Source of all values: a machine-learned model estimating the named method's output, not calculations or measurements. Some random noise has been added.

What does ML-r2SCAN give for the bulk-to-interface transfer energy (dopant energy at the best interface site minus that in the semiconductor) of an extra carbon atom between lattice sites at the interface of ZrGe2 on Ge(111) (remark: an idealized interface)? -2.56 eV.
For a single fluorine interstitial at the buried interface of Sr-covered Si(111) (remark: an idealized interface), we find the ML-r2SCAN dopant segregation energy (positive if the dopant prefers the semiconductor interior to every interface site) to be -4.5 eV.
In ML-r2SCAN, the energy of segregation (dopant at the optimal interface site minus dopant in the semiconductor) associated with tellurium substituting for Si at the interface that Si(001) forms with Tl (remark: an idealized interface) is -2.56 eV.
The predicted interface segregation energy (lowest-energy interface site minus semiconductor bulk site) for substitutional magnesium on the Si site located at the SiGe(110)/Ir boundary (remark: an idealized interface), using ML-r2SCAN, is -2.2 eV.
For reference, the ML-r2SCAN dopant segregation energy (positive if the dopant prefers the semiconductor interior to every interface site) for a single bismuth atom replacing Si at the junction of RuO2 and Si(001) (remark: an idealized interface) is -1.04 eV.
ML-r2SCAN interface segregation energy for the Ga_Si substitutional defect at the plane of contact between alpha-FeSi2 and SiGe(001) (remark: an idealized interface): about -0.55 eV.
Density functional theory with ML-r2SCAN puts the interfacial dopant segregation energy for an extra molybdenum atom between lattice sites sitting between the V3B2 film and the Si(001) surface (remark: an idealized interface) at about -2.11 eV.
The ML-r2SCAN number for the segregation energy (energy change on moving the dopant from inside the semiconductor to its most stable interface site) of interstitial silver at the buried interface of Hf0.5Zr0.5O1.45N0.36-covered Si(001) (remark: an idealized interface; a learned potential made the glass) is -1.80 eV.
In the ML-r2SCAN description of oxygen at an interstitial site at the boundary between Si(111) and a film of MgPd (relaxed from COD 1538006) (remark: an idealized interface), the segregation energy (minimum dopant energy over interface sites minus its energy within the semiconductor) is 0.39 eV.
